Machine-learning estimates, not calculations

CaF2 (space group Fm-3m, No. 225), Br–vacancy pair moving on the F sublattice, fluorite-type, q=+1; surrogate DFT (r2SCAN); migration barrier: 2.1 eV
ZrN (space group Fm-3m, No. 225), Bi–vacancy pair moving on the N sublattice, rock-salt; surrogate DFT (r2SCAN); migration barrier: 4.21 eV